ML estimates for materials that may not exist (not first-principles results):

Al$_{8}$Cu$_{4}$Y [I4/mmm] by ML-r²SCAN => DOS at the Fermi level 0.25 per eV per atom
Pd$_{2}$Al$_{9}$TiSc$_{3}$Mg [P4/mmm] by ML-r²SCAN => DOS at the Fermi level 0.38 per eV per atom